Estimated by a model fitted to DFT

According to ML-estimated r2SCAN+rVV10, rhombohedral MgPdF₆(011̄2) deposited on monoclinic LuNbO₄(010) has a work of separation of 0.76 J/m².
According to ML-estimated r2SCAN+rVV10, trigonal Sc₂C(0001) deposited on hexagonal MoC(101̄0) has a work of separation of 4.74 J/m².